Machine-learning estimates, not calculations

Within ML-estimated HSE06 hybrid DFT, the (F_O–F_O) defect complex in cuprite cuprous oxide is found to have an E_b (F_O¹⁺ + F_O¹⁺ -> (F_O-F_O)²⁺, isolated defects minus complex) of -0.44 eV.